A fitted model's guesses for real and hypothetical materials (not calculations)

Within ML-r2SCAN, AuO2 in P-1 (at 300 K) is found to have a tunnelling percent of conductivity of 1.2.

Li4TiAl4Fe2Se12 in Pnma (at 300 K) was studied in ML-r2SCAN, where its tunnelling percent of conductivity equals 10.0.